Fe-Ni compound FeNi (space group Pm-3m); ML-r2SCAN, quasi-harmonic to first order; direction-averaged linear expansion coefficient α_L(300 K) computed with the r2SCAN functional 11.3 ×10⁻⁶ K⁻¹
Ca2CrO4 (space group Pna21); ML-r2SCAN and HSE06; static dielectric constant ε_0 12.6